Read every value below as a machine-learned estimate of what the stated method would give, not as a calculation or measurement. Some random noise has been added.

The ML-predicted HSE06 functional places the binding energy (energy released when two neutral defects form a neutral pair) for the Cu interstitial paired with Al at a site normally held by W at nearest-neighbour distance in bulk 2H-WSe2 at 1.2 eV.
In this work, the neutral binding energy (referenced to the two isolated neutral defects, positive if pairing is favoured) for Ge on the Te sublattice with the Fe-on-Te substitution as its nearest neighbour in monolayer MoTe2 at the ML-predicted HSE06 level is about 1.0 eV.
Checked the ML-predicted HSE06 defect-pair binding energy (all species neutral, positive for attraction) for Si2N2O (Cmc21) containing the O monovacancy and Bi on the O sublattice as nearest neighbours and got 2.3 eV.
For the F_S substitutional defect as a nearest neighbour of an added Fe atom on top of the layer in monolayer WS2, we find the ML-predicted HSE06 pair binding energy (energy of the isolated neutral defects minus that of the neutral pair) to be 2.0 eV.
At the ML-predicted HSE06 level, the defect binding energy (pair and separate parts all uncharged, positive means bound) for the S interstitial as a nearest neighbour of interstitial Ni in bixbyite In2O3 is about 2.41 eV.
